A fitted model's guesses for materials that may not exist (not simulated directly):

When Ga4Cu3IrY2 [P-4m2] is calculated with ML-r2SCAN, the K_0 is 116 GPa.